ML-r2SCAN shifted to the HSE06 gap gives NiTl4F7 [C2/m] an optical birefringence at 589 nm of 0.18. ML-DFT (r2SCAN) predicts that EuGePdSn2 [P2_1/m] has a Q_LSP (−ε′/ε″) at 633 nm of 0.1. ML-r2SCAN+U+rVV10 shifted to the HSE06 gap predicts that FeTlAgCl4 [P-1] has a 589 nm refractive index of 2.0. ML-DFT (r2SCAN) gives Ta4GeB [P4/mcc] an imaginary part of the dielectric function at 633 nm of 25.